Wherever a method is named below, the value is a machine-learned estimate of what it would give, not a calculation or measurement. Some random noise has been added.

Evaluating the association energy for neutral pair from neutral constituents (energy cost of separating the pair) for a niobium-on-zinc substitution next to a phosphorus-on-sulfur substitution in cubic zinc sulphide with ML-HSE06 gives about 4.0 eV.
The value we adopt for the ML-HSE06 pair stabilization energy (energy saved by combining two neutral defects into a neutral complex) of N occupying one S site next to Se substituting for S in MoS₂ monolayer is 0.8 eV.
We consider Si on In's site next to interstitial Sc in CuAu-I ordered InGaAs2 (P-4m2, an ordered alloy), for which the ML-HSE06 binding energy (positive if they attract) (between neutral defects) is 0.2 eV.
If ML-HSE06 is used for a vacancy–Cr defect pair (v<sub>Zn</sub>–Cr<sub>Zn</sub>) in zincblende ZnSe, the resulting binding energy for neutral defects (energy cost of separating the pair) is about 2.87 eV.
With ML-HSE06, the E<sub>b</sub> (energy released on pairing) for neutral defects for a C<sub>As</sub>-P<sub>As</sub> pair in CuAu-type As<sub>2</sub>GaIn (ordered alloy) is -0.1 eV.
Within the ML-HSE06 approximation, the E<sub>bind</sub> for neutral pair from neutral constituents (positive = bound) for Cl on N's site next to interstitial B in wurtzite GaN (P63mc) takes the value 0.1 eV.
In the ML-HSE06 description of a Cr substitutional on In next to Al in an interstitial position in bixbyite indium(III) oxide, the binding energy (positive if they attract) (between neutral defects) is -0.2 eV.
The ML-HSE06 functional places the pair binding energy for the Ti adatom in the first coordination shell of one F atom in place of a host Mo atom in MoTe₂ monolayer (remark: all defects neutral) at about 3.81 eV.
The ML-HSE06 value of the complex binding energy for neutral pair from neutral constituents (positive if bound) for interstitial S next to interstitial Ta in cubic Y2O3 (Ia-3) is 5.37 eV.
Checked the ML-HSE06 pair binding energy for neutral pair from neutral constituents (positive means attraction) for a defect pair of substitutional P on the Te site and substitutional Mn on the Cd site (P$_\text{Te}$–Mn$_\text{Cd}$) in zinc blende cadmium(II) telluride (F$\bar{4}$3m, #216) and got 1.4 eV.
The pair binding energy (neutral charge states, negative if unbound) that ML-HSE06 assigns to an added Zr atom on top of the layer as a nearest neighbour of the Au-on-Mo substitution in MoSe₂ monolayer is about 4.7 eV.
Going by ML-HSE06, the pairing energy (positive if bound) for neutral pair from neutral constituents for the Al–B complex (Al_{i}–B_{i}) in 3C-GaP should be about 1.6 eV.
For the complex formed by antimony substituting for sulfur and gold in an interstitial position in 2H-tungsten disulfide, the ML-HSE06 binding energy of the complex (neutral defects, isolated defects minus complex) is 0.49 eV.
According to ML-HSE06, the binding energy (neutral pair from neutral constituents, isolated defects minus complex) for the complex formed by Si-site Mo and Si-site Ag in 4H-silicon carbide equals about 1.1 eV.
The binding energy obtained with ML-HSE06 for MoS₂ monolayer with an adsorbed vanadium atom sitting right next to one Bi atom in place of a host S atom (remark: all defects neutral) is 1.2 eV.
With exchange and correlation described by ML-HSE06, the pairing energy (neutral defects, positive means attraction) for the complex formed by a Sb-on-C substitution and an Au interstitial defect (Sb_{C}–Au_{i}) in 4H-silicon carbide (P63mc) is 1.8 eV.
